Compound, Symmetry, System, Theory, Remark, Result
Ta2ReB2, P4/mbm, -, ML-r²SCAN, -, plasma energy ħω_p 4.4 eV
SnCdAg2Se2S2, C2, "(20-1) slab, from the bulk band edges", ML-r2SCAN+rVV10, -, ionization potential 5.7 eV
single-layer ZrS3 on a Zn (0001) electrode, -, -, ML-r2SCAN+rVV10, -, rigid work of separation 0.4 J m-2
Pd2InTaBa2F14, P21/c, temp. 300 K, ML-r²SCAN, -, lattice thermal conductivity κl in the absence of isotopic disorder 0.8 W m⁻¹ K⁻¹
"interface of β-Ga1.5Al0.5O3 with β-Al1.25In0.25Ga0.5O3, pseudomorphic on β-Al0.25Ga1.75O3(−201)", -, -, an ML model of a dielectric-dependent hybrid + spin-orbit coupling, this method failed a lab check, conduction band offset of the second layer with respect to the first layer 0.4 eV
GdVB4, Pbam, "B migration by the vacancy mechanism, path: the easiest", ML-r2SCAN on a learned potential's paths, -, migration energy ΔEm 2.0 eV
"amorphous cobalt-iron-zirconium-boron (43 at.% Co, 23 at.% Fe, 7 at.% Zr and 27 at.% B)", -, -, ML-r²SCAN, a learned potential made the glass, ΔE_form -0.1 eV atom⁻¹
ZrRh2S5, P-3m1, -, ML-HSE, -, predicted band gap Eg 1.0 eV
Sc5NiCo3, Imm2, (013) slab, ML-r²SCAN, -, Ead of O using r²SCAN -3.2 eV
caesium chloride-structured RuSi (110) with an Al3Sc (111) overlayer, -, -, ML-r2SCAN+rVV10, this method failed a lab check, interface separation energy 2.9 J m-2
CuBe2BS4, I-4, -, ML-r²SCAN, -, static relative permittivity 8
Zn3Hg2Y, P6/mmm, (21-31) slab, ML-r²SCAN, -, E_surf 0.9 J m-2
willemite (zinc orthosilicate), -, -, ML-r²SCAN, -, static relative permittivity 7
Pt2BiP, Pmmm, -, ML-r2SCAN+rVV10, -, bulk modulus 144 GPa
single-layer h-BN on a Cd (0001) electrode, -, -, ML-r2SCAN+rVV10, -, rigid work of separation 0.3 J m-2
amorphous Tm0.6Al0.4O1.5 on GaN, -, -, ML-r2SCAN with hybrid band edges, a learned potential made the glass; this method failed a lab check; 4f levels left out, conduction band offset of the insulator with respect to the semiconductor 1.8 eV
Pd4Mo5, I4/m, "molybdenum vacancy hopping, path: the easiest", ML-r2SCAN on a learned potential's paths, -, migration energy ΔEm 1.8 eV
magnesium metaphosphate (MgP2O6), C2/c, chromium replacing magnesium, ML-r2SCAN with HSE06 band edges, further charges may be stable, E(+1/0) - E_VBM 3.7 eV
Ag2HgSiS4, Pc, "Ag and Hg on each other's sites, charge: 0", ML-r²SCAN, -, formation energy of a pair of neighbouring anti-site defects 0.2 eV
ordered Mg0.5Cd0.5In, P4/mmm, -, ML-r²SCAN, -, bulk modulus 48 GPa
"interface of Mg0.625Cd0.375Se with CdS, pseudomorphic on Zn0.575Cd0.425Se(001)", -, -, ML-HSE06 + spin-orbit coupling, this method failed a lab check, valence band offset of the first layer with respect to the second layer 0.2 eV
"interface of LaGa0.5Al0.5O3 with KNbO3, pseudomorphic on Ba0.5Pb0.5TiO3(001)", -, -, an ML model of a dielectric-dependent hybrid + spin-orbit coupling, this method failed a lab check, valence band offset of the first layer with respect to the second layer 0.0 eV
amorphous Se51La33Sc9Ta7 oxide, -, -, ML-r²SCAN, a learned potential made the glass, energy of formation per atom -2.5 eV atom⁻¹
neptunium(III) telluride (Np2Te3), R-3, (2-1-16) slab, ML-r2SCAN+rVV10, -, E_surf 0.6 J m-2
BiSrO2Br, Cmcm, tellurium replacing bismuth, ML-r2SCAN with HSE06 band edges, further charges may be stable, E(+1/0) - E_VBM 2.9 eV
"interface of InP with Ga0.375In0.625As, pseudomorphic on GaAs(001)", -, -, ML-HSE06 + spin-orbit coupling, this method failed a lab check, valence band offset of the first layer with respect to the second layer -0.5 eV
Fm-3m BaO (100)/P213 CoSi (110), -, -, ML-r2SCAN+rVV10, this method failed a lab check, work of separation per unit area 1.2 J m-2
amorphous La17.9Sc16.2Te9.6O28.1N28.1, -, -, ML-r2SCAN+rVV10, a learned potential made the glass, ΔE_form -2.3 eV atom⁻¹
amorphous Si22.1Al8.5Ti2.5Mg2.5O64.4, -, -, an ML model of a learned potential, -, mass density 2.4 g cm⁻³
Fe contact on O-terminated diamond (111), -, -, ML-r²SCAN, -, interface energy -1.3 J m-2
"interface of Ge with Ge0.28125Si0.71875, pseudomorphic on Si(001)", -, -, ML-HSE06 + spin-orbit coupling, this method failed a lab check, conduction band offset of the second layer with respect to the first layer -0.3 eV
ZnCu2GeSe2S2, Fmm2, -, ML-r²SCAN, -, bulk modulus 75 GPa